Approximate values: calculated results with some random noise added.

In the approximate r²SCAN description of diffusion of the W_Au-V_Au complex in fcc gold, the vacancy formation energy E_f is about 0.69 eV.
In this work, the vacancy formation energy E_f for diffusion of the Pt_W-V_W complex in bcc wolfram at the approximate r²SCAN level is about 3.9 eV.
With the approximate r²SCAN functional, the vacancy formation energy E_f for diffusion of the Zr_Pt-V_Pt complex in fcc platinum works out to 0.06 eV.
Checked the approximate r²SCAN vacancy formation energy E_f for diffusion of the Au_Al-V_Al complex in fcc aluminium and got about 0.6 eV.
Result for diffusion of the Mo_Au-V_Au complex in fcc gold, approximate r²SCAN level, vacancy formation energy E_f: 0.4 eV.
Method: approximate r²SCAN; property: vacancy formation energy E_f; structure: diffusion of the In_Ta-V_Ta complex in bcc elemental tantalum; value: about 3.32 eV.
The vacancy formation energy E_f for diffusion of the Cr_Ag-V_Ag complex in fcc metallic silver, according to approximate r²SCAN, is about 0.48 eV.
Within approximate r²SCAN, the vacancy formation energy E_f for diffusion of the Al_Nb-V_Nb complex in bcc columbium comes to about 2.66 eV.
For the vacancy formation energy E_f of diffusion of the Re_Ti-V_Ti complex in hcp titanium, approximate r²SCAN yields 2.01 eV.
Modelling diffusion of the Sn_Ta-V_Ta complex in bcc elemental tantalum with approximate r²SCAN, one finds that the vacancy formation energy E_f is 3.1 eV.
For the vacancy formation energy E_f of diffusion of the In_Ta-V_Ta complex in bcc elemental tantalum, approximate r²SCAN yields about 3.1 eV.
Going by approximate r²SCAN, the vacancy formation energy E_f for diffusion of the W_Rh-V_Rh complex in fcc elemental rhodium should be 1.7 eV.
